Output of a DFT surrogate for known or invented materials:

compound  space group  functional  reflectance at the dip minimum [%]
MgLaNiCu  F-43m  ML-r2SCAN meta-GGA  49.9
LaBeNiSnP  Cmm2  ML-r2SCAN meta-GGA  42.8